# Output of a DFT surrogate for known or invented materials

According to ML-r²SCAN, Dy2NiS4 (space group Pnma) (remark: without LO-TO splitting) has an ω_max(Γ) of 364 1/cm.